# Values estimated by a neural network

formula; space group; case; functional; remark; result
MgNb₂O₄; Pba2; -; ML-HSE06; -; predicted Eg 2.10 eV
MgRu(BiO₃)₂; R3̄; temperature: 300; ML-r2SCAN; -; isotopically pure average lattice thermal conductivity at 300 K (r2SCAN, BTE) 2.48 W m-1 K-1
BaZn₃O₄; Cm; V_Ba, in the growth that favours it most; ML-r²SCAN with HSE06 band edges; further charges may be stable; ΔHf (EF = E_VBM + Eg/2) 1.97 eV
interface of GaAs₀.₆₈₇₅Sb₀.₃₁₂₅ with Al₀.₆₈₇₅Ga₀.₃₁₂₅As₀.₆₈₇₅P₀.₃₁₂₅ on InP(001); -; -; ML-HSE06 with spin–orbit coupling; this method failed a lab check; valence band lineup (first layer measured from the second layer) 0.62 eV
WSb₂O₆; P1̄; -; ML-HSE06; -; predicted Eg 2.55 eV
Cu2MgSnS4; I-4; -; ML-HSE06; -; predicted Eg 1.52 eV
Hf₉Hg₅Sb₄P₃(101̄0) surface; P6₃/mcm; -; ML-r2SCAN; -; E_surf 0.96 J m-2
Sr₃SnSeS₃; Pmn2₁; V_Sr; ML-HSE06; further charges may be stable; trap level Et − Ev (−/0) 0.01 eV